Estimates, from a fitted model

Columns: ML-estimated volume per atom [Å³]; ML-estimated melting temperature [K]; ML-estimated highest phonon frequency [cm⁻¹]
Y1.95Al0.05O3 (space group C2/m), 14.42 2500 640
Ag3(SO4)H, 13.33 780 1800
KMoO8SmW, 14.09 1400 950
Sr2PdTeO6, 13.06 1800 730
Ce8Pt4Cl7, 25.9 1500 210
H3LiN3O4PRu2, 10.28 890 2300
CsZn3H6S8O24, 13.19 620 2100
Tl2CdGe2S6, 25.3 900 420
CeN4O12, 13.63 470 1700
Ge6H10OBr2V, 15.77 520 1900
Rb3VO4, 20.2 1200 860
Nb0.49Cr0.51B2, 8.39 2600 910
K2Ce(PS4)2, 26.0 1100 600
AgH2O8P2Sc, 11.45 980 2200
Cs2ZnF4 (space group #33), 20.7 850 450
KPCaS4, 25.0 1100 580
KBiTe2, 36.3 1000 130
VAg3S4, 23.5 1000 450
Ta3Ir3Se11, 20.8 1600 270
Sr2TlFeCu2O7, 12.84 1500 610
Cl2CoH6OS2Te4, 18.00 550 2200
Rb2ZnGe, 37.4 760 230
Sm3Cu3Bi4, 23.8 1500 190
Li10Na2P2C4NO7, 11.40 990 1600